Co4NiIr3 (C2/m, monoclinic) by ML-DFT (r2SCAN) => absolute value of the spin polarization at E_F 41.6 %
Y3AgSnS7 (P63, hexagonal), 300 K by ML-DFT (r2SCAN) => phononic part of the thermal conductivity 1.04 W m⁻¹ K⁻¹
Sr2Mg3Ge6F23 (C2/c, monoclinic) by ML-r2SCAN shifted to the HSE06 gap => Abbe no. 30.5
Rh3MnIr (C2/m) by ML-DFT (r2SCAN) => ferromagnetic stabilization energy relative to the lowest competing magnetic order -98 meV per magnetic atom